# ML estimates for materials that may not exist

We ran ML-r2SCAN+rVV10 with HSE06 band edges on Xe(100) [Fm-3m] grown on Cu<sub>2</sub>CdGeTe<sub>4</sub>(001) [I-42m] and found that its valence offset (film less substrate) is -3.39 eV.
When Fe(110) on MgO(110) (rock salt structure) is calculated with ML-r2SCAN+rVV10 with HSE06 band edges, the electron barrier is 2.78 eV.
We ran ML-r2SCAN+rVV10 on amorphous Ti51Y26B15Si8 oxynitride with 50% N (remark: a learned potential made the glass) and found that its density is 4.19 g/cm³.
We ran ML-HSE06 on AgNiSe<sub>2</sub> [P-1] and found that its predicted band gap is 0.00 eV.
We ran ML-r2SCAN+rVV10 with HSE06 band edges on Ni(100)/ML WSi<sub>2</sub>N<sub>4</sub> (remark: this method failed a lab check) and found that its electron barrier is 0.42 eV.
When KCu2GeSe4 [C2/m] is calculated with ML-r2SCAN+rVV10, the predicted band gap is 0.00 eV.
We ran ML-r²SCAN on BaHo<sub>3</sub>Sn<sub>4</sub>Pt<sub>3</sub> [P-1] and found that its plasma frequency is 2.59 eV.
We ran ML-r2SCAN+rVV10 on bilayer Ag<sub>2</sub>WSe<sub>4</sub> (remark: this method failed a lab check) and found that its work of separation is 0.275 J/m².
We ran ML-r²SCAN on Y<sub>6</sub>Au<sub>5</sub>Zn [Cmmm] and found that its bulk modulus is 89 GPa.
We ran ML-HSE06 on a (010)-oriented surface of KGd<sub>2</sub>CuBi<sub>2</sub>S<sub>7</sub> [Cmcm] (from the bulk band edges) and found that its ionization energy is 3.98 eV.
When Rh2CuZn [C2/m] is calculated with ML-r²SCAN, the predicted band gap is 0.00 eV.
When SrLaMgFeO<sub>6</sub> [P2<sub>1</sub>/m] is calculated with ML-r2SCAN+rVV10, the hole mass is 2.79 m_e.
When As(01-12)/ML WSi<sub>2</sub>N<sub>4</sub> is calculated with ML-r2SCAN+rVV10 with HSE06 band edges (remark: this method failed a lab check), the electron barrier is 1.42 eV.
We ran ML-r2SCAN+rVV10 on a (011)-oriented surface of K<sub>2</sub>Ag<sub>2</sub>Au [Immm] and found that its surface energy is 0.42 J/m².
When the junction between In<sub>0.1875</sub>Al<sub>0.8125</sub>As<sub>0.1875</sub>P<sub>0.8125</sub> and GaAsP (P fraction 0.875), coherently strained to (110)-oriented In<sub>0.25</sub>Al<sub>0.75</sub>As is calculated with ML-HSE06 + spin-orbit coupling (remark: this method failed a lab check), the electron barrier from the first layer into the second is -0.10 eV.
We ran ML-r2SCAN+rVV10 on Pb<sub>27</sub>CrSn<sub>8</sub>Te<sub>36</sub> [Amm2] (remark: without LO-TO splitting) and found that its highest zone-center phonon is 148 cm⁻¹.
We ran an ML model of the study of adsorption in HSE06+D4 (starting from r2SCAN's structures) on a (001)-oriented surface of Na<sub>5</sub>Ti<sub>12</sub>C<sub>20</sub> [C2/m] and found that its adsorption energy of O by HSE06+D4 is 0.01 eV.
We ran ML-r²SCAN on Li2RhC2 [P-3m1] and found that its plasma frequency is 5.18 eV.
When Pb(110) [Fm-3m] deposited on HfS<sub>3</sub>(001) [P2<sub>1</sub>/m] is calculated with ML-r2SCAN+rVV10 with HSE06 band edges (remark: this method failed a lab check), the electron barrier is 0.23 eV.
When a (001)-oriented surface of SmPO<sub>4</sub> [I4<sub>1</sub>/amd] (from the bulk band edges) is calculated with ML-r²SCAN (remark: 4f levels left out), the ionization energy is 7.81 eV.
We ran ML-r²SCAN on the (130) surface of ZrNb2Ga [Cmcm] and found that its work function is 4.04 eV.
We ran an ML model of a dielectric-dependent hybrid + spin-orbit coupling on the BiAlxSc1−xO3 (x = 0.75)/SrSnO3 interface grown on BaSnO3(001) (remark: this method failed a lab check) and found that its hole barrier from the first layer into the second is 1.16 eV.
When K<sub>2</sub>MgO<sub>2</sub> [Ibam] is calculated with ML-r2SCAN+rVV10, the formation energy is -1.96 eV per atom.
We ran ML-r2SCAN+rVV10 on Ag<sub>2</sub>GaAlTe<sub>4</sub> [I-4] and found that its predicted band gap is 1.14 eV.
We ran ML-r2SCAN+rVV10 on a (0001)-oriented surface of NaSrI<sub>3</sub> [P-6] and found that its surface energy is 0.19 J/m².
When amorphous Sb11As13Te76 is calculated with an ML model of a learned potential, the density is 5.85 g/cm³.
When the junction between Ba<sub>0.5</sub>Pb<sub>0.5</sub>TiO<sub>3</sub> and SrZr<sub>0.25</sub>Ti<sub>0.75</sub>O<sub>3</sub>, coherently strained to (001)-oriented K<sub>0.5</sub>Ag<sub>0.5</sub>SbO<sub>3</sub> is calculated with an ML model of a dielectric-dependent hybrid + spin-orbit coupling (remark: this method failed a lab check), the hole barrier from the first layer into the second is 0.99 eV.
We ran ML-r2SCAN with HSE06 band edges on the N<sub>O</sub> defect in Sr<sub>4</sub>AlTaO<sub>8</sub> [P2<sub>1</sub>/c] (Δμ at the growth limit of lowest defect ΔH<sub>f</sub>) (remark: further charges may be stable) and found that its formation energy with Fermi level in mid gap is 1.22 eV.
We ran ML-r²SCAN on YCo<sub>2</sub>Sn<sub>2</sub> [P2<sub>1</sub>/m] and found that its predicted band gap is 0.00 eV.
When Ba<sub>2</sub>B<sub>2</sub>O<sub>5</sub> [P1] is calculated with ML-r²SCAN, the formation energy is -2.97 eV per atom.
When a (001)-oriented surface of NbMoSnSi<sub>3</sub> [P4mm] is calculated with ML-r²SCAN, the surface energy is 1.02 J/m².
When the O<sub>F</sub> defect in LiSbF<sub>6</sub> [R-3] (Δμ at the growth limit of lowest defect ΔH<sub>f</sub>) is calculated with ML-r2SCAN with HSE06 band edges (remark: further charges may be stable), the formation energy with Fermi level in mid gap is 2.11 eV.